Output of a DFT surrogate for real and hypothetical materials (not calculations)

At the ML-r2SCAN+rVV10 level, K$_3$ScY$_2$S$_6$ (C2/m) shows a hole effective mass of 0.88 m_e. According to ML-DFT-HSE06, Cd$_2$SeTe (P6$_3$mc) has a formation energy from the elements of -0.66 eV/atom.